Wherever a method is named below, the value is a machine-learned estimate of what it would give, not a calculation or measurement. Some random noise has been added.

Evaluating the relaxed work of adhesion for the interface between Sn(100) and caesium chloride-type RuSi(110) containing O at an areal density of 9.8 nm^-2 (remark: this method has passed no lab check, and failed one on pairs that react) with surrogate r2SCAN+rVV10 gives 0.6 J/m2.
The relaxed adhesion energy (work per area to split the interface, minimized over which surface keeps the impurity) that surrogate r2SCAN+rVV10 assigns to Cr(110) on rock salt-type VC(110) with a sheet density of 1.1e15 S atoms per cm² where the two meet (remark: this method has passed no lab check, and failed one on pairs that react) is 1.45 J/m2.
The surrogate DFT (r2SCAN) film-substrate work of separation (including relaxation, with the impurity remaining on the surface where it is more stable) for Cu(111) on In2O3(0001) (corundum type) with C at 2.5 atoms per nm² where the two meet (remark: not checked against measurements) is about 1.3 J/m2.
As for Bi(0001) on N-ended TaN(10-12) (tungsten carbide type) with a sheet density of 5.8e14 F atoms per cm² where the two meet (remark: not checked against measurements), the relaxed separation work (lower of the values for leaving the impurity on the film or on the substrate) with surrogate DFT (r2SCAN) comes out at 0.18 J/m2.
The surrogate DFT (r2SCAN) data give the relaxed adhesion energy (work per area to split the interface, minimized over which surface keeps the impurity) for Sn(100) deposited over 5.2e14 F atoms per square centimetre on wurtzite-type GaN(10-10) (remark: not checked against measurements) as about 1.41 J/m2.
Surrogate r2SCAN+rVV10 predicts the relaxed work of separation for the Sn(100)/delafossite-type PdCoO2(01-12) boundary decorated with 0.33 ML of S (remark: this method has passed no lab check, and failed one on pairs that react) to be 1.3 J/m2.
Surrogate r2SCAN+rVV10 puts the relaxed interfacial work of separation for the Ta(110)/ZrO2-ended cubic perovskite-type BaZrO3(001) interface after the addition of H impurities at 1.3e15 cm⁻² (remark: this method failed a lab check: a work of adhesion's change between two substrates) at 1.0 J/m2.
With exchange and correlation described by surrogate DFT (r2SCAN), the interfacial work of separation (both surfaces relaxed, impurity retained by the one that binds it more strongly) for the TiN(001)-on-TaN(10-11) (ε-TaN type) interface carrying 4.8 B atoms per square nanometre (remark: not checked against measurements) is about 1.8 J/m2.
Estimated relaxed separation energy per unit area for the Bi(0001)-on-TiSi2(010) (C49 type) interface carrying O at 9.7 atoms per nm² (remark: this method has passed no lab check, and failed one on pairs that react) (surrogate r2SCAN+rVV10): 0.54 J/m2.
For the CuAu(101)/HfO2(101) (tetragonal zirconia type) stack with an amount of O equivalent to 1/4 ML between the layers (remark: this method failed a lab check: a work of adhesion's change between two substrates), the relaxed film-substrate work of separation expected from surrogate r2SCAN+rVV10 is about 1.21 J/m2.
Turning to Ni(111) deposited over Al at a coverage of 0.27 ML on zircon-type HfSiO4(100) (remark: not checked against measurements), the surrogate DFT (r2SCAN) relaxed work of separation (impurity left on the energetically preferred surface) amounts to about 1.03 J/m2.
The surrogate r2SCAN+rVV10 result for the work of separation after relaxation of the Ru(0001)/O-ended delafossite-type PdCoO2(0001) interface with 1.3e15 C atoms per square centimetre (remark: this method has passed no lab check, and failed one on pairs that react) is 3.13 J/m2.
With exchange and correlation described by surrogate r2SCAN+rVV10, the impurity-modified work of separation for an overlayer of Al(111) on molybdenum disilicide-type MoSi2(101) with a sheet density of 1.1e15 N atoms per cm² at the buried interface (remark: this method has passed no lab check, and failed one on pairs that react) is about 1.0 J/m2.
The surrogate DFT (r2SCAN) data give the work of separation for an overlayer of Cu(001) on N-ended TaN(10-12) (tungsten carbide type) with 2.2 O atoms per square nanometre at the buried interface (remark: not checked against measurements) as about 1.5 J/m2.
